Estimates, from a fitted model

# ML-estimated lattice parameter a [nm]; ML-estimated room-temperature thermal conductivity [W/(m K)]; ML-estimated volume per atom [Å³]; ML-estimated Debye temperature [kelvins]; ML-estimated melting temperature [K]
Sr1.96Ba0.04CuO2Br2 [I4/mmm, tetragonal] is 0.4061 2.75 19.7 256 1341
CuH3ICl [I2_13, cubic] is 0.764 1.00 18.7 164 364
GeH6C2S [P4_12_12, tetragonal] is 0.915 2.59 12.5 218 299
Fe0.8In1.2O3 [R-3c, rhombohedral] is 0.4910 9.5 11.7 472 1864
Ni17Ti2 [R-3m, rhombohedral] is 0.682 42.5 11.3 449 1622
GaCaSbAs2O7 [I4_1/a, tetragonal] is 0.857 1.57 15.0 299 1015
Zr6Si2B [P-62m, hexagonal] is 0.726 18.9 18.6 418 2320
WNi3O6 [R3, rhombohedral] is 0.5238 5.2 10.2 478 1911
Y2BeS4 [Fd-3m, cubic] is 1.096 2.66 22 344 1784
NiY3BS7 [P6_3, hexagonal] is 0.982 1.51 18.9 346 1565
PtIn11Lu3 [P4/mmm, tetragonal] is 0.4562 33.9 23 197 1178
Rb2GeCl6 [Fm-3m] is 1.027 0.92 27 166 735
Zr0.3Gd3.7IrCd [F-43m, cubic] is 1.383 1.12 27 183 1291
Y4IrSn [F-43m] is 1.066 1.14 26 236 1606
Cd0.41Mg0.59S [P6_3mc, hexagonal] is 0.4088 4.14 23 278 1583
InMnNaF6 [P321, trigonal] is 0.778 2.29 13.7 331 1057